Estimated by a model fitted to DFT

{"compound": "P-3m1 SiTe2(0001)/P63mc GaN(10-10)", "method": "surrogate r2SCAN+rVV10", "remark": "this method failed a lab check: work of separation", "work of separation [J/m²]": 0.5}
{"compound": "Pbcn V2C(110) on Pm-3m RuAl(110)", "method": "surrogate r2SCAN+rVV10", "work of separation [J/m²]": 4.9}
{"compound": "Fm-3m GeTe(100)/I4/mmm Ba2SnO4(001)", "method": "surrogate r2SCAN+rVV10", "work of separation [J/m²]": 0.8}
{"compound": "P6/mmm YCu5(10-10)/P6/mmm TaB2(10-12)", "method": "surrogate r2SCAN+rVV10", "work of separation [J/m²]": 3.3}
{"compound": "Y(0001) on SiC(110) (zinc blende structure)", "method": "surrogate r2SCAN+rVV10", "remark": "this method failed its lab check", "work of separation [J/m²]": 3.6}
{"compound": "P6/mmm YGa2(11-20)/F-43m BeTe(111)B", "method": "surrogate r2SCAN+rVV10", "remark": "this method failed a lab check: work of separation", "work of separation [J/m²]": 1.2}
{"compound": "Pm-3m NdZn(110)/Cmce P(010)", "method": "surrogate r2SCAN+rVV10", "remark": "this method failed a lab check: work of separation", "work of separation [J/m²]": 1.7}
{"compound": "P42/mnm IrO2(100)/Fm-3m Pt(110)", "method": "surrogate r2SCAN+rVV10", "work of separation [J/m²]": 2.5}
{"compound": "P6222 NbSi2(10-10)/P21/m V2O5(001)", "method": "surrogate r2SCAN+rVV10", "remark": "this method failed a lab check: work of separation", "work of separation [J/m²]": 2.6}
{"compound": "Ia-3 La2O3(110) on Pm-3m RbAu(110)", "method": "surrogate r2SCAN+rVV10", "work of separation [J/m²]": 0.9}
{"compound": "Pmmn CuTe(001) on C2/c Al2Ge2O7(100)", "method": "surrogate r2SCAN+rVV10", "remark": "this method failed a lab check: work of separation", "work of separation [J/m²]": 0.3}
{"compound": "I4/mcm TiSb2(110) on Pmmn RuB2(001)", "method": "surrogate r2SCAN+rVV10", "work of separation [J/m²]": 3}
{"compound": "Fm-3m ZrB12(111)/I41/amd TiO2(101)", "method": "surrogate r2SCAN+rVV10", "remark": "this method failed a lab check: work of separation", "work of separation [J/m²]": 1.6}
{"compound": "P63/mmc RhTe(10-10)/P3121 BaZnO2(01-12)", "method": "surrogate r2SCAN+rVV10", "remark": "this method failed a lab check: work of separation", "work of separation [J/m²]": 0.8}
{"compound": "P-6m2 TaN(11-20)/P2/c InTaO4(010)", "method": "surrogate r2SCAN+rVV10", "remark": "this method failed a lab check: work of separation", "work of separation [J/m²]": 2.9}
{"compound": "Fm-3m ThP(100)/P63/mmc Ru(0001)", "method": "surrogate r2SCAN+rVV10", "work of separation [J/m²]": 3.1}
{"compound": "Pmmn Cu3Al(001)/P6/mmm NdGa2(0001)", "method": "surrogate r2SCAN+rVV10", "work of separation [J/m²]": 2.7}
{"compound": "R-3m Sb(0001)/P63/mmc AuSn(0001)", "method": "surrogate r2SCAN+rVV10", "work of separation [J/m²]": 1.2}
{"compound": "Fm-3m Co2MnGa(100)/P63/mcm Sc5Ge3(10-10)", "method": "surrogate r2SCAN+rVV10", "work of separation [J/m²]": 3.8}
{"compound": "I41/amd Sn(101) on Pmmn Ag3Sn(001)", "method": "surrogate r2SCAN+rVV10", "work of separation [J/m²]": 1.2}
{"compound": "Fm-3m NdS(100)/Pnma CsPbBr3(010)", "method": "surrogate r2SCAN+rVV10", "remark": "this method failed a lab check: work of separation", "work of separation [J/m²]": 0.8}
{"compound": "Pm-3m PrCd(110)/P-3m1 Co2AlSi2(01-11)", "method": "surrogate r2SCAN+rVV10", "work of separation [J/m²]": 2.6}
{"compound": "Cmcm ZrSi(010)/F-43m ZnS(100)", "method": "surrogate r2SCAN+rVV10", "remark": "this method failed a lab check: work of separation", "work of separation [J/m²]": 1.4}
{"compound": "Fm-3m Pd(111)/Fm-3m Ir(111)", "method": "surrogate r2SCAN+rVV10", "work of separation [J/m²]": 4.8}